Compound, Symmetry, System, Theory, Remark, Transition level above valence band (+1/0) [eV]
Rb₂LiInBi₂, "Ibam, no. 72", Bi self-interstitial, ML-HSE06 hybrid DFT, further charges may be stable, 0.43